At the ML-r²SCAN level, amorphous Zr44B38W18 (remark: a learned potential made the glass) shows a ΔEf of -0.22 eV atom⁻¹.
At the ML-r2SCAN+rVV10 level, amorphous (In2O3)0.274(Ga2O3)0.207(SnO2)0.385(ZnO)0.133 (remark: a learned potential made the glass) shows a ΔEf of -1.82 eV atom⁻¹.
According to ML-r2SCAN+rVV10, amorphous (La2O3)0.869(ZrO2)0.131 (remark: a learned potential made the glass) has a ΔEf of -3.67 eV atom⁻¹.
According to ML-r2SCAN+rVV10, amorphous Ge25As17Se53S5 (remark: a learned potential made the glass) has a ΔEf of -0.14 eV atom⁻¹.
According to ML-r2SCAN+rVV10, amorphous Ga23S77 (remark: a learned potential made the glass) has a ΔEf of -0.29 eV atom⁻¹.
At the ML-r2SCAN+rVV10 level, amorphous (In2O3)0.267(Ga2O3)0.215(SiO2)0.341(SnO2)0.178 (remark: a learned potential made the glass) shows a ΔEf of -2.12 eV atom⁻¹.
At the ML-r2SCAN+rVV10 level, amorphous Zr93Ge7 oxide (remark: a learned potential made the glass) shows a ΔEf of -3.54 eV atom⁻¹.
According to ML-r2SCAN+rVV10, amorphous Hf68C20Ta12 oxide (remark: a learned potential made the glass) has a ΔEf of -3.36 eV atom⁻¹.
At the ML-r2SCAN+rVV10 level, amorphous Si0.87Al0.08B0.05O0.511N0.949 (remark: a learned potential made the glass) shows a ΔEf of -1.64 eV atom⁻¹.
At the ML-r2SCAN+rVV10 level, amorphous Ge18As10Se57Te15 (remark: a learned potential made the glass) shows a ΔEf of -0.09 eV atom⁻¹.
According to ML-r2SCAN+rVV10, amorphous Si93Mg7 oxynitride with 53% N (remark: a learned potential made the glass) has a ΔEf of -1.86 eV atom⁻¹.
At the ML-r2SCAN+rVV10 level, amorphous (GeO2)0.663(MgO)0.284(Lu2O3)0.053 (remark: a learned potential made the glass) shows a ΔEf of -2.21 eV atom⁻¹.
At the ML-r2SCAN+rVV10 level, amorphous Al0.6Si0.24Ca0.16O0.973N0.378 (remark: a learned potential made the glass) shows a ΔEf of -2.63 eV atom⁻¹.
At the ML-r²SCAN level, amorphous Co27Hf5B68 (remark: a learned potential made the glass) shows a ΔEf of -0.10 eV atom⁻¹.
At the ML-r2SCAN+rVV10 level, amorphous (Nb2O5)0.52(La2O3)0.48 (remark: a learned potential made the glass) shows a ΔEf of -3.34 eV atom⁻¹.
According to ML-r2SCAN+rVV10, amorphous (Ta2O5)0.448(SiO2)0.4(Al2O3)0.152 (remark: a learned potential made the glass) has a ΔEf of -3.02 eV atom⁻¹.
According to ML-r2SCAN+rVV10, amorphous P63Ir37 oxynitride with 60% N (remark: a learned potential made the glass) has a ΔEf of -1.15 eV atom⁻¹.
According to ML-r2SCAN+rVV10, amorphous (Bi2O3)0.61(B2O3)0.39 (remark: a learned potential made the glass) has a ΔEf of -1.78 eV atom⁻¹.
At the ML-r2SCAN+rVV10 level, amorphous Nb12Sn13Se66Te9 (remark: a learned potential made the glass) shows a ΔEf of -0.29 eV atom⁻¹.
At the ML-r2SCAN+rVV10 level, amorphous Zn47Sn37Si16 oxide (remark: a learned potential made the glass) shows a ΔEf of -1.91 eV atom⁻¹.
According to ML-r²SCAN, amorphous Si62W38 (remark: a learned potential made the glass) has a ΔEf of 0.13 eV atom⁻¹.
At the ML-r2SCAN+rVV10 level, amorphous Ge7Se42Te51 (remark: a learned potential made the glass) shows a ΔEf of 0.05 eV atom⁻¹.
At the ML-r2SCAN+rVV10 level, amorphous (ZnO)0.679(Ga2O3)0.282(SiO2)0.038 (remark: a learned potential made the glass) shows a ΔEf of -1.83 eV atom⁻¹.
According to ML-r2SCAN+rVV10, amorphous As16Te61S17Se6 (remark: a learned potential made the glass) has a ΔEf of 0.09 eV atom⁻¹.